Surrogate-model predictions

{"compound": "cubic HfO₂ (111) covered by rhombohedral NaScO₂ (0001)", "method": "estimated r2SCAN+rVV10", "work of separation [J/m²]": 0.53}
{"compound": "tetragonal Ir₃Si (101) covered by fluorite-type NiSi₂ (110)", "method": "estimated r2SCAN+rVV10", "work of separation [J/m²]": 3.92}
{"compound": "tetragonal Ba₂ZnN₂ (101) covered by orthorhombic RuB₂ (100)", "method": "estimated r2SCAN+rVV10", "remark": "this method failed a lab check: work of separation", "work of separation [J/m²]": 0.94}
{"compound": "cubic PdCu₃ (111) covered by hexagonal LaCu₂ (101̄1)", "method": "estimated r2SCAN+rVV10", "work of separation [J/m²]": 2.87}
{"compound": "orthorhombic BaZnF₄ (010) covered by hexagonal Co (0001)", "method": "estimated r2SCAN+rVV10", "remark": "this method failed a lab check: work of separation", "work of separation [J/m²]": 0.44}
{"compound": "hexagonal ZnO (0001)A covered by trigonal IrGe₄ (0001)", "method": "estimated r2SCAN+rVV10", "remark": "this method failed a lab check: work of separation", "work of separation [J/m²]": 2.41}
{"compound": "orthorhombic Pt₂Ge₃ (100) covered by orthorhombic V₆Si₅ (110)", "method": "estimated r2SCAN+rVV10", "work of separation [J/m²]": 3.11}
{"compound": "cubic GaN (110) covered by fcc Rh (100)", "method": "estimated r2SCAN+rVV10", "remark": "this method failed a lab check: work of separation", "work of separation [J/m²]": 2.9}
{"compound": "TiSi₂ (010) (Cmcm) covered by orthorhombic YGe (111)", "method": "estimated r2SCAN+rVV10", "work of separation [J/m²]": 2.58}
{"compound": "rhombohedral KPrO₂ (101̄4) covered by cubic CoAl₂O₄ (110)", "method": "estimated r2SCAN+rVV10", "work of separation [J/m²]": 1.16}
{"compound": "orthorhombic PtGe₂ (010) covered by cubic MgPd (111)", "method": "estimated r2SCAN+rVV10", "work of separation [J/m²]": 2.46}
{"compound": "cubic Mg₂Ge (110) covered by hexagonal Dy (101̄1)", "method": "estimated r2SCAN+rVV10", "remark": "this method failed a lab check: work of separation", "work of separation [J/m²]": 1.81}